Estimates, from a fitted model

Each compound, then its ML-estimated elastic constant C12 [GPa]
Ti0.21V0.79, 118
Sb0.7As0.3, 29.5
Y0.33Hf0.67O1.909, 111
NaFO, 25.9
EuNi0.12Pd1.88 [#227], 74
V0.95Al0.05, 127
EuRuSe3, 46.9
ScCoGa5, 47.4
Zn0.9Ca0.1, 37.7
Tl6GaAg3Te4S2, 19.4
Er0.05La0.95, 20.3
GaIr3, 236
C0.99Sn0.01, 125
Sr(HO)2, 29.1
Nb0.54Ta0.46, 140
CeAl6, 26.1
Mn2.43Fe0.47Ca0.12Al1.93Pb0.05Si3O12, 110
K2Se0.95S0.05, 12.0
HoNi2Al2Br, 58
ZnCo, 119
NaYCl4, 16.0
Ir0.03Ru0.97, 190
Fe1.755Cu1.17Ca0.081Ni0.069Al1.9Si3O12 [#230], 121
Al0.99Pt3.01, 195
Fe0.04Ni0.96, 150
ScO, 76
GaAsSe4, 3.27
MnAl0.9Ga0.1Cu2, 97
V2.7Ti0.3Ge, 117
Zn0.06Cu0.94O, 96
MoMg4, 31.1
Na0.92Ag0.08F, 27.1